# Neural-network predictions

Calculations on interstitial S diffusion in rhombohedral Bi1 S3 Y1 (No. 161) (path: the easiest) with ML-r2SCAN on a learned potential's paths yield a migration barrier of 0.50 eV. With ML-r2SCAN on a learned potential's paths, we obtain for interstitial Pb diffusion in tetragonal Ge1 O3 Pb1 (No. 99) (ion charge: 2, path: the easiest) a migration barrier of 0.19 eV. Calculations on O vacancy diffusion in cubic Cd6 O8 Pd1 (No. 225) (ion charge: -2, path: the easiest) with ML-HSE06 on a learned potential's paths yield a migration barrier of 1.42 eV. With ML-HSE06 on a learned potential's paths, we obtain for Eu migration by the interstitial mechanism in Eu4OCl6 (P63mc) (charge: 2, path: the easiest) a migration barrier of 1.94 eV. With ML-r2SCAN on a learned potential's paths, we obtain for Ti migration by the vacancy mechanism in LaTi14Zn7Fe (P3m1) (path: the easiest) a migration barrier of 0.82 eV. With ML-r2SCAN on a learned potential's paths, we obtain for O vacancy diffusion in triclinic Ge3 O16 Si3 Zr2 (No. 1) (ion charge: -2, path: the easiest) a migration barrier of 0.91 eV. With ML-HSE06 on a learned potential's paths, we obtain for interstitial Ba diffusion in trigonal Ba1 O6 Ta2 (No. 162) (ion charge: 2, path: the easiest) a migration barrier of 1.07 eV. Calculations on Rb vacancy diffusion in cubic Rb3 Se4 V1 (No. 217) (ion charge: 3, path: the easiest) with ML-r2SCAN+rVV10 on a learned potential's paths yield a migration barrier of 0.39 eV.